A fitted model's guesses for real and hypothetical materials (not first-principles results).

crystal & symmetry & functional & elastic stiffness constant C$_{33}$ [GPa] \\
\hline
Al-Zn compound Al$_{5}$Zn & R32 & ML-r²SCAN & 141 \\
zirconium iridium germanide ZrIrGe & Pnma & ML-r²SCAN & 346 \\
AgTi4S8 & R-3m & ML-r²SCAN & 42 \\
scandium selenide Sc$_{3}$Se$_{2}$ & R$\bar{3}$c & ML-r²SCAN & 124 \\
terbium holmium fluoride TbHoF$_{6}$ & Cmcm & ML-r²SCAN & 217 \\
calcium lanthanum bismuth selenide CaLaBiSe$_{4}$ & P2/m & ML-r2SCAN+rVV10 & 69 \\
Zn$_{3}$Fe$_{2}$O$_{5}$Cl$_{2}$ & I4/mmm & ML-r2SCAN+U & 75 \\
CrIn$_{2}$Sb$_{4}$Te$_{6}$ & P1 & ML-r2SCAN+rVV10 & 52 \\
CrFeSbO$_{6}$ & P4$_{2}$nm & ML-r2SCAN+U & 452 \\
calcium nickel gold antimonide Ca$_{2}$Ni$_{3}$AuSb$_{4}$ & P$\bar{4}$m2 & ML-r²SCAN & 131 \\
Pd-Au-Zn compound PdAuZn$_{4}$ & C2/m & ML-r²SCAN & 167 \\
iron palladium boride FePdB & Pmma & ML-r²SCAN & 315 \\
orthorhombic InMn2YC & Cmcm & ML-r²SCAN & 175 \\
ZrS$_{2}$F$_{2}$ & P$\bar{1}$ & ML-r2SCAN+rVV10 & 67 \\
Gd2FeSi2 & C2/m & ML-r²SCAN & 164 \\
Hf$_{6}$Zr$_{3}$Sc$_{2}$Rh$_{3}$W$_{4}$ & P6$_{3}$mc & ML-r²SCAN & 232 \\